tetragonal CaCo6MoO14 (I4mm), at T = 300 K | ML-r²SCAN+U | lattice thermal diffusivity 6 mm²/s
cubic TiRhSb (F-43m), at T = 300 K | ML-r2SCAN meta-GGA | lattice thermal diffusivity 10 mm²/s
pyrochlore Er2Mn2O7, at T = 300 K | ML-r²SCAN+U | lattice thermal diffusivity 1.7 mm²/s
orthorhombic Cd3Be2O5 (Pca2_1), at T = 300 K | ML-r2SCAN meta-GGA | lattice thermal diffusivity 1.3 mm²/s
Li3ZrSe3Cl (R3m), at 300 K | ML-r2SCAN meta-GGA | lattice thermal diffusivity 1.8 mm²/s
triclinic NiV2O2F6 (P1), at T = 300 K | ML-r²SCAN+U | lattice thermal diffusivity 1.6 mm²/s
triclinic MnCoW2O8 (P1), at T = 300 K | ML-r²SCAN+U | lattice thermal diffusivity 1.3 mm²/s
BaSr3Pb2 (Pmc21), at 300 K | ML-r2SCAN meta-GGA | lattice thermal diffusivity 0.7 mm²/s
UTeS4 (P-1), at 300 K | ML-r²SCAN+rVV10 | lattice thermal diffusivity 1.2 mm²/s
tetragonal SrLi2P4O12 (P4/nbm), at T = 300 K | ML-r2SCAN meta-GGA | lattice thermal diffusivity 1.4 mm²/s
monoclinic K4Be3O5 (C2/c), at T = 300 K | ML-r2SCAN meta-GGA | lattice thermal diffusivity 0.8 mm²/s
orthorhombic CsHfON (Pca2_1), at T = 300 K | ML-r²SCAN+U | lattice thermal diffusivity 1.2 mm²/s